Surrogate-model predictions (not calculations)

compound, space group, functional, interband contribution to ε2 at 1.25 eV
Ag6Al2Ba, P4/mmm, ML-DFT (r2SCAN), 28.8